Approximate values from a learned model (not calculations).

crystal & symmetry & system & theory & remark & result \\
\hline
amorphous Ni65Mg35 oxide & - & - & ML-DFT (r2SCAN) & a learned potential made the glass & total dielectric constant (electronic + ionic) 12 \\
CsTh2As3 & P-3m1 & - & ML-r²SCANh & without LO-TO splitting & highest optical phonon frequency at Γ 193 1/cm \\
Pr2ThS5 & Pnma & - & ML-r²SCAN+rVV10 & - & mh 0.9 m₀ \\
a-SiO2/(In,Ta)Ox/a-HfO2 (In:Ta = 50:50 in the interlayer) & - & - & ML-DFT (r2SCAN) & a learned potential made the glass; this method failed a lab check; the HfO2 is largely crystalline & ΔVth -0.12 V \\
Y3Bi5O8I8 & Cmm2 & Y interstitial & ML-DD-RSH-CAM & further charges may be stable & (1−/0) charge transition level above the VBM 2.9 eV \\
K4RuO5 & C2 & O vacancy & ML-DD-RSH-CAM & further charges may be stable & (0/1+) charge transition level above the VBM 2.5 eV \\
β-In0.25Ga1.75O3/β-Al0.75Ga1.25O3 on β-Al1.25In0.5Ga0.25O3(010) & - & - & an ML model of a dielectric-dependent hybrid+SOC & this method failed a lab check & conduction-band offset (β-Al0.75Ga1.25O3 minus β-In0.25Ga1.75O3) 1.0 eV \\
BiCuW2O8 & P-1 & interstitial H & ML-hybrid DFT (HSE06) & further charges may be stable & (0/1+) charge transition level above the VBM 1.6 eV \\